Surrogate-model predictions

Calculations on the barium-zinc pair (Ba<sub>Si</sub>–Zn<sub>Si</sub>) in α-quartz O<sub>2</sub>Si with surrogate HSE06 (remark: shallow levels aren't counted) yield a (+/2+) defect level above the top of the valence band of 0.42 eV. With ML-predicted HSE06, we obtain for the cadmium-niobium pair (Cd<sub>Ga</sub>–Nb<sub>Ga</sub>) in alpha-GaN (remark: shallow levels aren't counted) a (0/+) defect level above the top of the valence band of 2.54 eV. Calculations on the nitrogen-zinc pair (N<sub>C</sub>–Zn<sub>C</sub>) in diamond (C) with ML-predicted HSE06 (remark: shallow levels aren't counted) yield a (-/0) defect level above the top of the valence band of 1.77 eV. Calculations on the fluorine-sulfur pair (F<sub>N</sub>–S<sub>O</sub>) in sinoite (N<sub>2</sub>OSi<sub>2</sub>) with ML-estimated HSE06 (remark: shallow levels aren't counted) yield a (2-/0) defect level above the top of the valence band of 5.16 eV. Calculations on the vacancy-oxygen pair (V<sub>In</sub>–O<sub>i</sub>) in bixbyite In<sub>2</sub>O<sub>3</sub> (space group #206) with ML-estimated HSE06 (remark: shallow levels aren't counted) yield a (0/+) defect level above the top of the valence band of 1.52 eV. Calculations on the boron-tungsten pair (B<sub>Al</sub>–W<sub>Al</sub>) in θ-Al<sub>2</sub>O<sub>3</sub> (space group #12) with ML-estimated HSE06 (remark: shallow levels aren't counted) yield a (0/+) defect level above the top of the valence band of 4.46 eV. With ML-estimated HSE06, we obtain for the beryllium-carbon pair (Be<sub>Ga</sub>–C<sub>i</sub>) in beta-Ga<sub>2</sub>O<sub>3</sub> (space group #12) (remark: shallow levels aren't counted) a (-/0) defect level above the top of the valence band of 4.03 eV. With surrogate HSE06, we obtain for C on W's site next to Y on W's site in 2H-WS2 (space group P63/mmc) (remark: shallow levels aren't counted) a (2-/-) defect level above the top of the valence band of 0.8 eV. Calculations on the bismuth-vacancy pair (Bi<sub>Ge</sub>–V<sub>Ge</sub>) in Ge-I with ML-predicted HSE06 (remark: shallow levels aren't counted) yield a (3-/2-) defect level above the top of the valence band of 0.6 eV. Calculations on the phosphorus-tungsten pair (P<sub>Te</sub>–W<sub>Zn</sub>) in TeZn (space group #216) with surrogate HSE06 (remark: shallow levels aren't counted) yield a (0/+) defect level above the top of the valence band of 0.93 eV. With ML-HSE06, we obtain for the aluminum-hydrogen pair (Al<sub>C</sub>–H<sub>i</sub>) in 4H-CSi (remark: shallow levels aren't counted) a (2-/0) defect level above the top of the valence band of 2.77 eV. Calculations on the arsenic-copper pair (As<sub>O</sub>–Cu<sub>Ti</sub>) in anatase (O<sub>2</sub>Ti) with ML-estimated HSE06 (remark: shallow levels aren't counted) yield a (2-/-) defect level above the top of the valence band of 2.89 eV. With surrogate HSE06, we obtain for the aluminum-yttrium pair (Al<sub>Zr</sub>–Y<sub>Zr</sub>) in O<sub>4</sub>SiZr (space group #141) (remark: shallow levels aren't counted) a (2-/-) defect level above the top of the valence band of 1.19 eV. Calculations on the iron-nickel pair (Fe<sub>Mo</sub>–Ni<sub>Mo</sub>) in 2H-MoS<sub>2</sub> (space group #194) with estimated HSE06 (remark: shallow levels aren't counted) yield a (-/0) defect level above the top of the valence band of 0.51 eV. With ML-HSE06, we obtain for the gallium-potassium pair (Ga<sub>Al</sub>–K<sub>i</sub>) in wurtzite AlN (space group #186) (remark: shallow levels aren't counted) a (-/+) defect level above the top of the valence band of 5.2 eV. With ML-HSE06, we obtain for P on Hf's site next to interstitial O in HfO2 (space group Pca21) (remark: shallow levels aren't counted) a (-/+) defect level above the top of the valence band of 2.05 eV. With ML-HSE06, we obtain for the fluorine-tantalum pair (F<sub>O</sub>–Ta<sub>Y</sub>) in C-type O<sub>3</sub>Y<sub>2</sub> (remark: shallow levels aren't counted) a (2+/3+) defect level above the top of the valence band of 4.09 eV. With estimated HSE06, we obtain for sodium in an interstitial position neighboring vanadium in an interstitial position in Si-I (remark: shallow levels aren't counted) a (+/2+) defect level above the top of the valence band of 0.57 eV. Calculations on the nitrogen-yttrium pair (N<sub>O</sub>–Y<sub>Ce</sub>) in ceria (CeO<sub>2</sub>) (space group #225) with ML-estimated HSE06 (remark: shallow levels aren't counted) yield a (2+/3+) defect level above the top of the valence band of 1.59 eV. With ML-predicted HSE06, we obtain for the cadmium-nitrogen pair (Cd<sub>Sn</sub>–N<sub>O</sub>) in alpha-OSn (remark: shallow levels aren't counted) a (-/0) defect level above the top of the valence band of 0.26 eV. With ML-HSE06, we obtain for Ta on Si's site next to interstitial C in HfSiO4 (space group I41/amd) (remark: shallow levels aren't counted) a (+/2+) defect level above the top of the valence band of 2.76 eV. Calculations on the cadmium-nitrogen pair (Cd<sub>Zr</sub>–N<sub>O</sub>) in monoclinic O<sub>2</sub>Zr with estimated HSE06 (remark: shallow levels aren't counted) yield a (2+/3+) defect level above the top of the valence band of 1.28 eV. Calculations on the hydrogen-oxygen pair (H<sub>i</sub>–O<sub>i</sub>) in zinc-blende GaP with ML-predicted HSE06 (remark: shallow levels aren't counted) yield a (-/+) defect level above the top of the valence band of 1.4 eV. Calculations on the beryllium-lithium pair (Be<sub>Zn</sub>–Li<sub>In</sub>) in GaInO<sub>4</sub>Zn (space group #10) (an ordered alloy) with ML-estimated HSE06 (remark: shallow levels aren't counted) yield a (2-/-) defect level above the top of the valence band of 1.23 eV. Calculations on the hydrogen-tin pair (H<sub>Si</sub>–Sn<sub>Si</sub>) in zinc-blende Si<sub>0.5</sub>Ge<sub>0.5</sub> (space group #216) (an ordered alloy) with ML-HSE06 (remark: shallow levels aren't counted) yield a (2-/-) defect level above the top of the valence band of 0.51 eV. Calculations on Re on La's site next to Sb on La's site in hexagonal La2O3 (space group P-3m1) with estimated HSE06 (remark: shallow levels aren't counted) yield a (2+/4+) defect level above the top of the valence band of 2.69 eV. Calculations on P on In's site next to Ti on In's site in zinc-blende InP (space group F-43m) with ML-estimated HSE06 (remark: shallow levels aren't counted) yield a (0/+) defect level above the top of the valence band of 1.14 eV. With estimated HSE06, we obtain for Ti on Ge's site next to a vacancy of Ge in alpha-quartz GeO2 (space group P3121) (remark: shallow levels aren't counted) a (2-/-) defect level above the top of the valence band of 3.87 eV. With ML-predicted HSE06, we obtain for the nitrogen-titanium pair (N<sub>O</sub>–Ti<sub>Sn</sub>) in tetragonal rutile O<sub>2</sub>Sn (remark: shallow levels aren't counted) a (-/0) defect level above the top of the valence band of 2.44 eV. With ML-estimated HSE06, we obtain for the nitrogen-sulfur pair (N<sub>F</sub>–S<sub>F</sub>) in fluorite CaF<sub>2</sub> (remark: shallow levels aren't counted) a (3-/-) defect level above the top of the valence band of 6.18 eV. With ML-estimated HSE06, we obtain for the bromine-magnesium pair (Br<sub>O</sub>–Mg<sub>Zr</sub>) in ordered Hf<sub>0.5</sub>Zr<sub>0.5</sub>O<sub>2</sub> (space group #7) (an ordered alloy) (remark: shallow levels aren't counted) a (-/+) defect level above the top of the valence band of 1.38 eV. Calculations on the hafnium-beryllium pair (Hf<sub>Si</sub>–Be<sub>i</sub>) in beta-N<sub>4</sub>Si<sub>3</sub> with estimated HSE06 (remark: shallow levels aren't counted) yield a (2-/-) defect level above the top of the valence band of 4.88 eV.